According to ML-DFT-r2SCAN, a single Mg ↔ Nb site swap in Mg3Nb2O8 in Cmce (charge: 0) has an energy to exchange two nearby atoms of 3.8 eV. According to ML-r2SCAN+rVV10, a single Br ↔ Ta site swap in Ta2BrAs3 in I-4m2 (charge: 0) has an energy to exchange two nearby atoms of 4.2 eV. According to ML-DFT-r2SCAN, a single Ge ↔ Si site swap in Fe3Si2Ge2W9 in P4/mmm (charge: 0) has an energy to exchange two nearby atoms of -0.2 eV. According to ML-DFT-r2SCAN, a single Zn ↔ Mo site swap in Mo3Zn2 in P4/mbm (charge: 0) has an energy to exchange two nearby atoms of 2.0 eV. At the ML-DFT-r2SCAN level, a single Cu ↔ Ti site swap in Ba2TiCuP2 in P-6m2 (charge: 0) shows an energy to exchange two nearby atoms of 1.0 eV. According to ML-r2SCAN+rVV10, a single Al ↔ Ga site swap in Ga2AlAs3 in I-4m2 (charge: 0) has an energy to exchange two nearby atoms of 0.0 eV. At the ML-DFT-r2SCAN level, V and Si on each other's sites in V3Cr3Si2 in R32 (charge: 0) shows an energy to exchange two nearby atoms of 1.9 eV. At the ML-r2SCAN+U level, Lu and As on each other's sites in LuAsO4 in I41/amd (charge: 0) shows an energy to exchange two nearby atoms of 6.6 eV. According to ML-DFT-r2SCAN, a single Mg ↔ Zr site swap in MgZr2Ga2 in Fdd2 (charge: 0) has an energy to exchange two nearby atoms of 1.1 eV. At the ML-DFT-r2SCAN level, a single Pt ↔ Rh site swap in Ag2Pt3Rh4 in Pmm2 (charge: 0) shows an energy to exchange two nearby atoms of -0.2 eV. According to ML-DFT-r2SCAN, Fe and Zn on each other's sites in Ca2Fe9Zn3 in C222 (charge: 0) has an energy to exchange two nearby atoms of 0.1 eV. According to ML-DFT-r2SCAN, Nb and Sn on each other's sites in SnNb2O6 in C2/c (charge: 0) has an energy to exchange two nearby atoms of 3.8 eV. According to ML-DFT-r2SCAN, a single Cr ↔ Re site swap in Cr3ReB8 in Pm (charge: 0) has an energy to exchange two nearby atoms of 0.0 eV. According to ML-r2SCAN+rVV10, a single Cd ↔ K site swap in K4CdBr6 in R-3c (charge: 0) has an energy to exchange two nearby atoms of 1.2 eV. According to ML-DFT-r2SCAN, a single In ↔ Sc site swap in ScIn3 in Pm-3m (charge: 0) has an energy to exchange two nearby atoms of 1.7 eV. At the ML-DFT-r2SCAN level, a single Rh ↔ Pd site swap in RhPdP8 in P-31c (charge: 0) shows an energy to exchange two nearby atoms of 0.3 eV. At the ML-DFT-r2SCAN level, a single Ca ↔ C site swap in CaCSi4O10 in P4/ncc (charge: 0) shows an energy to exchange two nearby atoms of 4.4 eV. At the ML-DFT-r2SCAN level, a single Zn ↔ Ga site swap in Zn5Ga3 in P4/mmm (charge: 0) shows an energy to exchange two nearby atoms of 0.0 eV. At the ML-DFT-r2SCAN level, Pd and Sr on each other's sites in SrPd2Sb2 in I4/mmm (charge: 0) shows an energy to exchange two nearby atoms of 3.4 eV. At the ML-DFT-r2SCAN level, a single Pt ↔ Se site swap in Pt11Se5 in P-3m1 (charge: 0) shows an energy to exchange two nearby atoms of 1.6 eV. According to ML-DFT-r2SCAN, Sc and Ni on each other's sites in Sc3NiZn in Cmcm (charge: 0) has an energy to exchange two nearby atoms of 1.8 eV. According to ML-DFT-r2SCAN, a single Si ↔ Mn site swap in BaMnSiO4 in P6_3 (charge: 0) has an energy to exchange two nearby atoms of 2.5 eV. At the ML-DFT-r2SCAN level, a single Cs ↔ Nb site swap in CsNb3O8 in P2_1/c (charge: 0) shows an energy to exchange two nearby atoms of 4.7 eV. According to ML-r2SCAN+rVV10, Te and Se on each other's sites in Mg2TeSe in P-4m2 (charge: 0) has an energy to exchange two nearby atoms of 0.0 eV.